Estimates, from a fitted model

Columns: ML-estimated Debye temperature θ_D [K]; ML-estimated formation enthalpy [eV per atom]; ML-estimated melting point [kelvin]; ML-estimated isotropic shear modulus [GPa]; ML-estimated hardness [gigapascals]
lutetium indium sulfide (Lu2InS2): 226 -1.65 1757 36.0 3.24
Fe2As0.15P0.85: 466 -0.39 1375 79 8.3
neodymium silver germanide (NdAgGe): 294 -0.69 1631 48.5 3.35
cerium palladium germanide (CePdGe3): 255 -0.70 1324 39.5 3.95
C2OsMn2: 449 0.02 1763 119 11.7
intermetallic Fe1.38Pt0.62: 290 -0.14 1631 58 3.10
YK3Ge2: 205 -0.39 1044 10.7 1.49
sodium cadmium iodide (Na2CdI4): 115 -1.14 648 5.4 0.423
CuRh: 359 0.03 1501 69 1.75
vanadium iron cobalt boride (VFeCoB): 585 -0.41 1748 128 12.7
Li1.72In0.28: 276 -0.14 570 8.7 0.54
praseodymium ruthenium silicide (PrRu4Si12) (Im-3): 539 -0.48 1766 100 10.7
SrSe2Ge: 223 -1.24 1189 19.7 2.00
intermetallic YBe13: 1009 -0.18 1881 124 12.5
Y5Si0.6Sb2.4 (P63/mcm): 272 -1.08 2198 42.6 4.55
LaFe9Te3S3: 275 -0.50 1345 36.7 4.04